Estimated by a model fitted to DFT

| compound | theory | remark | result |
|---|---|---|---|
| SiO2 (110) [I-42d] with a cubic YZn (100) overlayer | estimated r2SCAN+rVV10 | this method failed a lab check: work of separation | work of interfacial separation 3.1 J/m² |
| Fm-3m Ag(100) on Fm-3m Au(111) | estimated r2SCAN+rVV10 | - | work of interfacial separation 2.3 J/m² |
| rhombohedral YOF (0001) with an orthorhombic ZrSi (001) overlayer | estimated r2SCAN+rVV10 | this method failed a lab check: work of separation | work of interfacial separation 0.8 J/m² |
| face-centered cubic Al (100) with a tetragonal CoPt (001) overlayer | estimated r2SCAN+rVV10 | - | work of interfacial separation 5 J/m² |
| cubic Laves phase MgCu2 (110) with a cubic TiIr3 (110) overlayer | estimated r2SCAN+rVV10 | - | work of interfacial separation 4.6 J/m² |
| chalcopyrite AgAlTe2 (110) with an orthorhombic RuB2 (001) overlayer | estimated r2SCAN+rVV10 | this method failed a lab check: work of separation | work of interfacial separation 1.7 J/m² |
| cubic GaAs (110) with a double perovskite Ca3WO6 (10-1) overlayer | estimated r2SCAN+rVV10 | - | work of interfacial separation 1.2 J/m² |
| WC-type ZrTe (10-10) with a tetragonal Hf3Si2 (110) overlayer | estimated r2SCAN+rVV10 | - | work of interfacial separation 2.1 J/m² |
| cubic BaSe (100) with a TaN (10-10) [P-6m2] overlayer | estimated r2SCAN+rVV10 | this method failed a lab check: work of separation | work of interfacial separation 0.7 J/m² |
| cubic TmAu (100) with a CsCl-type HoMg (100) overlayer | estimated r2SCAN+rVV10 | - | work of interfacial separation 2.8 J/m² |
| Tl (0001) on a Ta2O5 (110) substrate | estimated r2SCAN+rVV10 | this method failed a lab check: a work of adhesion's change between two substrates | work of separation (WoS) 0.7 J/m² |
| F-43m CdS(100) on Pnnm OsP2(101) | estimated r2SCAN+rVV10 | - | work of interfacial separation 1.6 J/m² |
| trigonal MgBr2 (0001) with a cubic BeS (111)A overlayer | estimated r2SCAN+rVV10 | - | work of interfacial separation 0.2 J/m² |
| hexagonal NbSi2 (10-10) with a pyrite-type PdSb2 (100) overlayer | estimated r2SCAN+rVV10 | - | work of interfacial separation 2.1 J/m² |
| B2 YbIn (111) with a body-centered cubic W (110) overlayer | estimated r2SCAN+rVV10 | - | work of interfacial separation 3 J/m² |
| P6422 TaSi2(10-11) on Fm-3m LaTe(100) | estimated r2SCAN+rVV10 | - | work of interfacial separation 1.7 J/m² |
| orthorhombic ZrGe2 (010) with a cubic ThN (100) overlayer | estimated r2SCAN+rVV10 | - | work of interfacial separation 3.2 J/m² |
| face-centered cubic Pt (111) with a hexagonal Be (0001) overlayer | estimated r2SCAN+rVV10 | - | work of interfacial separation 5 J/m² |
| Be (0001) on a Hf-terminated SrHfO3 (010) substrate | estimated r2SCAN+rVV10 | this method failed a lab check: a work of adhesion's change between two substrates | work of separation (WoS) 1.2 J/m² |
| cubic CoCr2O4 (110) with a cubic FeNi3 (110) overlayer | estimated r2SCAN+rVV10 | this method failed a lab check: work of separation | work of interfacial separation 1.8 J/m² |
| cubic ScPd3 (110) with a body-centered cubic Nb (100) overlayer | estimated r2SCAN+rVV10 | - | work of interfacial separation 4.1 J/m² |
| AgMg(110) on TaN-ended TaN(0001) (ε-TaN structure) | estimated r2SCAN+rVV10 | this method has passed no lab check, and failed one on pairs that react | work of separation (WoS) 2.3 J/m² |
| orthorhombic CuSe2 (001) with a cubic V3Ge (110) overlayer | estimated r2SCAN+rVV10 | - | work of interfacial separation 4.7 J/m² |
| cubic C (100) with a tetragonal Hf3Ge2 (110) overlayer | estimated r2SCAN+rVV10 | this method failed a lab check: work of separation | work of interfacial separation 5.9 J/m² |
| tetragonal Ba3In2O6 (001) with an orthorhombic YSi (001) overlayer | estimated r2SCAN+rVV10 | this method failed a lab check: work of separation | work of interfacial separation 1.4 J/m² |
| cubic ZrO2 (110) with a hexagonal La (0001) overlayer | estimated r2SCAN+rVV10 | this method failed a lab check: work of separation | work of interfacial separation 1.8 J/m² |
| tetragonal LaOCl (001) with a cubic Ni3Ge (100) overlayer | estimated r2SCAN+rVV10 | this method failed a lab check: work of separation | work of interfacial separation 0.9 J/m² |
| AlB2-type ThNi2 (10-11) with a rutile-type RuO2 (100) overlayer | estimated r2SCAN+rVV10 | - | work of interfacial separation 3.7 J/m² |
| MgCu2-type ZrW2 (110) with a body-centered tetragonal Pa (110) overlayer | estimated r2SCAN+rVV10 | - | work of interfacial separation 4.5 J/m² |
| tetragonal Ba3In2O6 (001) with a tetragonal TaMoN (001) overlayer | estimated r2SCAN+rVV10 | this method failed a lab check: work of separation | work of interfacial separation 1.6 J/m² |
| P63/mmc Os(10-11) on P63/mmc Tb(0001) | estimated r2SCAN+rVV10 | - | work of interfacial separation 4.4 J/m² |
| face-centered cubic Pd (100) with a cubic HoTe (100) overlayer | estimated r2SCAN+rVV10 | - | work of interfacial separation 3 J/m² |